Task: estimate the ML-r2SCAN+rVV10 with HSE06 band edges result for Fm-3m BaF2(110) on Cmcm SnSe(010), fit 2.
Answer: valence band step from SnSe to BaF2 -4.75 eV

Q: What does ML-r2SCAN+rVV10 give for monolayer TiS3 on Td-MoTe2?
A: The unrelaxed work of adhesion is 0.32 J/m^2.